Surrogate-model predictions

With surrogate HSE06, we obtain for W on Ga's site next to a vacancy of Ga in zinc-blende GaAs (F-43m) (remark: shallow levels aren't counted) an E(+1/0) - E_VBM of 0.23 eV. With surrogate HSE06, we obtain for Ga_O-Ge_Zn in indium gallium zinc oxide (InGaZnO4) (P2/m) (an ordered alloy) (remark: shallow levels aren't counted) an E(+7/+5) - E_VBM of 0.45 eV.